Note: every value here is a machine-learned estimate of the named method's result; none was calculated or measured. Some random noise has been added.

The value we adopt for the ML-r2SCAN dopant segregation energy (best interface site relative to the semiconductor interior, negative if the interface is preferred) of an extra S atom between lattice sites in the interfacial region of NiGe/Ge(001) (remark: an idealized interface) is -0.5 eV.
The minimum segregation energy (interface minus semiconductor interior, at the most favourable site) for the Hf3Ge2 (U3Si2 type)/Si(001) interface with Mg on the Si sublattice (remark: an idealized interface), according to ML-r2SCAN, is -3.1 eV.
For interstitial Zn at the boundary between Si(110) and a film of Sr5Ge3 (remark: an idealized interface), the ML-r2SCAN interfacial segregation energy is -2.1 eV.
ML-r2SCAN predicts the segregation energy (final minus initial energy as the dopant leaves the semiconductor interior for the best interface site) for the S_i defect at the buried interface of Zn-covered Si(110) (remark: an idealized interface) to be -3.76 eV.
The ML-r2SCAN value of the segregation energy for a single Zn interstitial placed at the ZrMo2-on-Si(001) interface (remark: an idealized interface) is -2.03 eV.
The value we adopt for the ML-r2SCAN solute segregation energy (energy with the dopant at its preferred interface site less that with it in the semiconductor) of an interface between Cr3Si (A15) and SiGe(110) containing a single Nb interstitial (remark: an idealized interface) is about -3.1 eV.
According to ML-r2SCAN, the segregation energy (energy change on moving the dopant from inside the semiconductor to its most stable interface site) for substitutional Si at the interface of Ge(001) with an overlayer of Eu (remark: an idealized interface) equals about -0.1 eV.
For the Li interstitial in the interfacial region of ScAs (rock salt)/Ge(111) (remark: an idealized interface), ML-r2SCAN gives the dopant segregation energy (positive if the dopant prefers the semiconductor interior to every interface site) as -0.19 eV.
Evaluating the interfacial segregation energy for the amorphous Zr0.6Tm0.4O1.54N0.17/Si(001) heterointerface hosting Te on a host lattice site (remark: an idealized interface; a learned potential made the glass) with ML-r2SCAN gives about -1.46 eV.
If ML-r2SCAN is used for the N interstitial in the interfacial region of HfMo2/Si(001) (remark: an idealized interface), the resulting minimum segregation energy (interface minus semiconductor interior, at the most favourable site) is about -1.4 eV.
In this work, the segregation energy (negative when the best interface site is more stable than a site inside the semiconductor) for one Ge atom in place of a host Si atom at the boundary between Si(001) and a film of Ni2B (remark: an idealized interface) at the ML-r2SCAN level is about 0.1 eV.
Entry for NbPt2 on Si(110) with substitutional Ge at the interface (remark: an idealized interface): ML-r2SCAN segregation energy (negative when the best interface site is more stable than a site inside the semiconductor) = about 0.14 eV.
